These calculated values have been blurred a little, so none is exact.

Approximate dielectric-dependent hybrid + SOC | the BaxPb1−xTiO3 (x = 0.5)/LaScO3 interface on a (001) Ba0.5Pb0.5TiO3 substrate (remark: this method failed a lab check: barrier for electrons) | electron barrier from the first layer into the second | 2.86 eV
Q: What is the approximate r2SCAN+rVV10 work of separation for a Ni(111)/Sr-terminated SrZrO3(010) stack (remark: this method failed a lab check: a work of adhesion's change between two substrates)? A: about 1.1 J/m².
The approximate PBE0 functional places the transition level above valence band (-1/-2) for the germanium-vacancy pair (Ge_Si–Vac_Si) in beta-trisilicon tetranitride (remark: Ge_Si–v_Si can rearrange into a lower defect) at about 2.13 eV.
With exchange and correlation described by approximate hybrid DFT (HSE06), the metastable transition level below conduction band (0/-1) for Ge on Si's site next to interstitial Li in α-quartz SiO2 (P3221) is 2.2 eV.
The approximate DFT (r2SCAN) prediction for the unrelaxed work of separation of the interface between Nb3Ta and amorphous HfO2 (remark: a learned potential made the glass) is 3.14 J/m².
Based on approximate hybrid DFT (HSE06), the partition energy (inside In0.25Ga0.75As less inside GaAs) for H_i at the In0.25Ga0.75As/GaAs(001) heterointerface (sheet concentration of 1.56×10¹⁴ atoms/cm²) is estimated at about -0.01 eV.
Result for Pnma Cr3C(010) on P63/mmc Pt2B(0001), approximate r2SCAN+rVV10 level, work of separation: about 4.9 J/m².
Approximate hybrid DFT (HSE06) puts the transition level below conduction band (+1/0) for interstitial O in 4H-SiC (P63mc) at about 2.7 eV.
Question: For a tetragonal CuBSe2(103)/orthorhombic FeP2(010) stack, what is the valence offset (film less substrate) in approximate r2SCAN+rVV10 with HSE06 band edges? Answer: about 0.35 eV.
In the approximate DFT (r2SCAN) description of the Al(Cu) alloy at 600 K, the segregation energy at the deepest site is -0.76 eV.
Question: For interstitial palladium (Pd_i) diffusion in ordered ferroelectric Hf0.5Zr0.5O2 (Pc, neutral), what is the upper bound on the migration barrier (within the (0 1 0) plane) in approximate DFT (r2SCAN)? Answer: about 0.9 eV.
Method: approximate PBE0; property: transition level above valence band (+2/+1); structure: the aluminum-vacancy pair (Al_Hf–Vac_O) in monoclinic hafnium(IV) oxide; value: 0.88 eV.
Applied to arsenic-vacancy-assisted migration of arsenic-site phosphorus in zinc-blende gallium monoarsenide (F-43m, -1 charge state), approximate DFT (r2SCAN) gives the top of the highest hop in which the guest moves as about 2.35 eV.
Estimated transition level above valence band (+1/0) for the hafnium-vacancy pair (Hf_Al–Vac_Al) in theta-aluminum(III) oxide (C2/m) (approximate hybrid DFT (HSE06)): 0.66 eV.
According to approximate r2SCAN+rVV10 with HSE06 band edges, the conduction offset (film less substrate) for a tetragonal CuGaS2(110)/orthorhombic GeSe(001) stack equals 0.49 eV.
Density functional theory with approximate r2SCAN with HSE06 band edges puts the hole barrier for VIr on AlN(000-1) (remark: this method failed its lab check) at about 3.7 eV.
Note on a bilayer with BN on top of WSe2 (remark: this method failed a lab check: barrier for holes): hole barrier from the lower sheet into the upper with approximate r2SCAN+rVV10 with HSE06 band edges is 1.6 eV.
Here the binding energy (positive if they attract) (S_O(+2) + Li_i(+1) → S_O–Li_i(+3)) for the sulfur-lithium pair (S_O–Li_i) in monoclinic gallium sesquioxide is given by approximate hybrid DFT (HSE06) as about -0.45 eV.
